# Values estimated by a neural network for real and hypothetical materials (not simulated directly)

We ran ML-r2SCAN+rVV10 with HSE06 band edges on a zircon-type HfSiO4(100)/hexagonal ScAl3C3(0001) heterostructure and found that its valence-band offset (HfSiO4 minus ScAl3C3) is -5.97 eV.
We ran ML-r2SCAN+rVV10 with HSE06 band edges on a tetragonal InGaSb2(100) [zincblende (110)]/tetragonal SnO2(100) heterostructure, lattice match 2 and found that its valence-band offset (InGaSb2 minus SnO2) is 3.38 eV.
When a rhombohedral MgTiO3(0001)/orthorhombic Ag3PSe4(010) heterostructure, lattice match 2 is calculated with ML-r2SCAN+rVV10 with HSE06 band edges, the valence-band offset (MgTiO3 minus Ag3PSe4) is -1.21 eV.
We ran ML-r2SCAN+rVV10 with HSE06 band edges on a cubic BaS(100)/cubic GaAs(100) heterostructure and found that its valence-band offset (BaS minus GaAs) is -1.90 eV.
We ran ML-r2SCAN+rVV10 with HSE06 band edges on Fm-3m CaSe(100) on Fd-3m Ge(110) and found that its valence-band offset (CaSe minus Ge) is -1.69 eV.
We ran ML-r2SCAN+rVV10 with HSE06 band edges on a SiC(110) [F-43m]/orthorhombic Ag2BaSnSe4(010) heterostructure and found that its valence-band offset (SiC minus Ag2BaSnSe4) is -1.65 eV.
We ran ML-r2SCAN+rVV10 with HSE06 band edges on I-42d CaGeN2(001) on I-42d SiO2(100) and found that its valence-band offset (CaGeN2 minus SiO2) is 3.14 eV.
We ran ML-r2SCAN+rVV10 with HSE06 band edges on a tetragonal Sr2ZnN2(110)/rhombohedral MoS2(0001) heterostructure and found that its valence-band offset (Sr2ZnN2 minus MoS2) is 0.52 eV.
When a hexagonal AlN(10-10)/cubic Si(100) heterostructure is calculated with ML-r2SCAN+rVV10 with HSE06 band edges, the valence-band offset (AlN minus Si) is -2.84 eV.
We ran ML-r2SCAN+rVV10 with HSE06 band edges on Cmc21 Zn2PN3(100) on P63mc AlN(10-10) and found that its valence-band offset (Zn2PN3 minus AlN) is 0.38 eV.
When I-43m Ca4Al6O13(100) on P-3m1 La2O3(01-11), fit 2 is calculated with ML-r2SCAN+rVV10 with HSE06 band edges, the valence-band offset (Ca4Al6O13 minus La2O3) is -1.09 eV.
When a trigonal Cs2PtC2(10-10)/cubic GaSb(110) heterostructure is calculated with ML-r2SCAN+rVV10 with HSE06 band edges, the valence-band offset (Cs2PtC2 minus GaSb) is 0.64 eV.
When a monoclinic HfSe3(001)/orthorhombic BaCeO3(010) heterostructure is calculated with ML-r2SCAN+rVV10 with HSE06 band edges, the valence-band offset (HfSe3 minus BaCeO3) is 0.04 eV.
When P63mc GaN(10-10) on P-4m2 AlGaAs2(100) [zincblende (110)] is calculated with ML-r2SCAN+rVV10 with HSE06 band edges, the valence-band offset (GaN minus AlGaAs2) is -1.45 eV.
When a cubic AlP(100)/orthorhombic Y3TaO7(100) heterostructure is calculated with ML-r2SCAN+rVV10 with HSE06 band edges, the valence-band offset (AlP minus Y3TaO7) is 2.67 eV.
We ran ML-r2SCAN+rVV10 with HSE06 band edges on a tetragonal MgF2(101)/orthorhombic SrZnO2(001) heterostructure and found that its valence-band offset (MgF2 minus SrZnO2) is -3.31 eV.
We ran ML-r2SCAN+rVV10 with HSE06 band edges on an orthorhombic AlInN2(110) [wurtzite (10-10)]/hexagonal CaIn2P2(10-12) heterostructure and found that its valence-band offset (AlInN2 minus CaIn2P2) is -2.23 eV.
We ran ML-r2SCAN+rVV10 with HSE06 band edges on a B1 KF(100)/cubic ZnSe(100) heterostructure and found that its valence-band offset (KF minus ZnSe) is -4.21 eV.
When a cubic KCl(110)/rhombohedral LaAlO3(10-14) heterostructure is calculated with ML-r2SCAN+rVV10 with HSE06 band edges, the valence-band offset (KCl minus LaAlO3) is -0.97 eV.
We ran ML-r2SCAN+rVV10 with HSE06 band edges on a hexagonal CaIn2P2(10-10)/tetragonal CuGaSe2(110) heterostructure and found that its valence-band offset (CaIn2P2 minus CuGaSe2) is 1.25 eV.
We ran ML-r2SCAN+rVV10 with HSE06 band edges on a half-Heusler TaRuSb(110)/cubic CaF2(111) heterostructure and found that its valence-band offset (TaRuSb minus CaF2) is 6.10 eV.
When F-43m CuBr(110) on P63/mmc InSe(0001) is calculated with ML-r2SCAN+rVV10 with HSE06 band edges, the valence-band offset (CuBr minus InSe) is 0.13 eV.
We ran ML-r2SCAN+rVV10 with HSE06 band edges on an antifluorite Na2Te(111)/monoclinic Ta2O5(100) heterostructure and found that its valence-band offset (Na2Te minus Ta2O5) is 3.47 eV.
When a tetragonal SnO(001)/α-GaF3(0001) heterostructure is calculated with ML-r2SCAN+rVV10 with HSE06 band edges, the valence-band offset (SnO minus GaF3) is 6.37 eV.
When a cubic CdS(110)/anosovite-type Ta3N5(110) heterostructure is calculated with ML-r2SCAN+rVV10 with HSE06 band edges, the valence-band offset (CdS minus Ta3N5) is -0.14 eV.
When a trigonal SrMg2Sb2(0001)/cubic Si(100) heterostructure, lattice match 3 is calculated with ML-r2SCAN+rVV10 with HSE06 band edges, the valence-band offset (SrMg2Sb2 minus Si) is -0.05 eV.
When a tetragonal Ba2ZrO4(110)/orthorhombic AlGaAs2(100) [wurtzite (11-20)] heterostructure is calculated with ML-r2SCAN+rVV10 with HSE06 band edges, the valence-band offset (Ba2ZrO4 minus AlGaAs2) is -2.83 eV.
We ran ML-r2SCAN+rVV10 with HSE06 band edges on a tetragonal KInTe2(110)/tetragonal LaOF(100) heterostructure and found that its valence-band offset (KInTe2 minus LaOF) is 2.26 eV.
We ran ML-r2SCAN+rVV10 with HSE06 band edges on a cubic NaCl(110)/monoclinic VS4(010) heterostructure and found that its valence-band offset (NaCl minus VS4) is -2.21 eV.
When Fm-3m K2Se(110) on Pnnm RuP2(010) is calculated with ML-r2SCAN+rVV10 with HSE06 band edges, the valence-band offset (K2Se minus RuP2) is -1.00 eV.
We ran ML-r2SCAN+rVV10 with HSE06 band edges on a chalcopyrite CuBS2(103)/trigonal HfS2(0001) heterostructure and found that its valence-band offset (CuBS2 minus HfS2) is 0.78 eV.
When P-6c2 BaTiSi3O9(0001) on Cmcm InPO4(010) is calculated with ML-r2SCAN+rVV10 with HSE06 band edges, the valence-band offset (BaTiSi3O9 minus InPO4) is 0.48 eV.